Estimated by a model fitted to DFT

ThNiSn(110) covered by SrF₂(110); ML-predicted r2SCAN+rVV10; interfacial work of separation: 0.79 J/m2
R-3m Sr2NBr(10-14) on I-42m Cu2HgSiTe4(110); ML-predicted r2SCAN+rVV10; interfacial work of separation: 0.83 J/m2
rhombohedral Ga₂O₃(0001) covered by Ni₃B(010); ML-predicted r2SCAN+rVV10 (remark: this method failed a lab check: work of separation); interfacial work of separation: 2.65 J/m2
TaRu(110) covered by WTe₂(001); ML-predicted r2SCAN+rVV10; interfacial work of separation: 1.56 J/m2
K(110) deposited on HfN(001) (rock salt type); ML-predicted r2SCAN+rVV10 (remark: this method has passed no lab check, and failed one on pairs that react); interfacial work of separation: 0.57 J/m2
Ge(110) covered by Fe₃O₄(111); ML-predicted r2SCAN+rVV10 (remark: this method failed a lab check: work of separation); interfacial work of separation: 1.31 J/m2
Al(111) covered by In(110); ML-predicted r2SCAN+rVV10; interfacial work of separation: 1.22 J/m2
NaBr(100) covered by NiO(100); ML-predicted r2SCAN+rVV10; interfacial work of separation: 0.44 J/m2
BaAg₂(121) covered by NiSb(101̄0); ML-predicted r2SCAN+rVV10; interfacial work of separation: 1.47 J/m2
Na(110) deposited on YB₂(101̄1) (aluminium diboride type); ML-predicted r2SCAN+rVV10 (remark: this method has passed no lab check, and failed one on pairs that react); interfacial work of separation: 1.01 J/m2
HoN(100) covered by CaTiO₃(010); ML-predicted r2SCAN+rVV10; interfacial work of separation: 1.72 J/m2
Bi₄Se₃(0001) covered by Ti₂O(101̄0); ML-predicted r2SCAN+rVV10; interfacial work of separation: 3.07 J/m2
GeAsSe(001) covered by LaCu₂(0001); ML-predicted r2SCAN+rVV10 (remark: this method failed a lab check: work of separation); interfacial work of separation: 1.93 J/m2
MgTe(101̄0) covered by CoPt(100); ML-predicted r2SCAN+rVV10 (remark: this method failed a lab check: work of separation); interfacial work of separation: 1.59 J/m2
P4/mmm CoPt(001) on P4/mmm MnAl(001); ML-predicted r2SCAN+rVV10; interfacial work of separation: 4.96 J/m2
TiC(100) covered by YbHg(100); ML-predicted r2SCAN+rVV10; interfacial work of separation: 2.14 J/m2